Output of a DFT surrogate for possibly hypothetical materials (not first-principles results):

[ML-r2SCAN+rVV10 with HSE06 band edges] PrBr₃(101̄1) with an Au(100) overlayer (remark: this method failed a lab check; 4f levels left out): electron injection barrier = 1.55 eV
[ML-r2SCAN+rVV10 with HSE06 band edges] RbSmSe₂(101̄1) with an Ag(100) overlayer (remark: this method failed a lab check; 4f levels left out): electron injection barrier = 0.62 eV
[ML-r2SCAN+rVV10 with HSE06 band edges] AgInSe₂(103) with an Ir(110) overlayer (remark: this method failed a lab check): electron injection barrier = 0.03 eV
[ML-r2SCAN+rVV10 with HSE06 band edges] I4/mmm HfH2(101) on I-42d AgAlTe2(110) (remark: this method failed a lab check): electron injection barrier = 0.84 eV
[ML-r2SCAN+rVV10 with HSE06 band edges] YNiBi(110) with a Hf₃Si₂(110) overlayer (remark: this method failed a lab check): electron injection barrier = 0.20 eV
[ML-r2SCAN+rVV10 with HSE06 band edges] P6/mmm ThIr5(0001) on I-4 ZnIn2Te4(001), fit 2 (remark: this method failed a lab check): electron injection barrier = 0.77 eV
[ML-r2SCAN+rVV10 with HSE06 band edges] GeS(100) with a Ti₂C(100) overlayer, coincidence cell 2 (remark: this method failed a lab check): electron injection barrier = 0.63 eV
[ML-r2SCAN+rVV10 with HSE06 band edges] P-62m TaN(10-11) on P21/c La2SiO5(10-1) (remark: this method failed a lab check): electron injection barrier = 2.20 eV
[ML-r2SCAN+rVV10 with HSE06 band edges] HgF₂(110) with an YB₂(112̄0) overlayer (remark: this method failed a lab check): electron injection barrier = -0.27 eV
[ML-r2SCAN+rVV10 with HSE06 band edges] SiO₂(101) (I4̄2d) with an YB₄(110) overlayer (remark: this method failed a lab check): electron injection barrier = 2.75 eV
[ML-r2SCAN+rVV10 with HSE06 band edges] SrTiO₃(110) with a V(110) overlayer, coincidence cell 2 (remark: this method failed a lab check): electron injection barrier = 0.04 eV
[ML-r2SCAN+rVV10 with HSE06 band edges] MgS(100) with a Hf(0001) overlayer (remark: this method failed a lab check): electron injection barrier = 0.28 eV